## orthorhombic CrYSe3 [Pnma]
ML-r²SCAN results
m_h* along c: 1.31 m₀

## orthorhombic PbGa2O4F2 [Pnma]
ML-r²SCAN results
m_h* along c: 5.8 m₀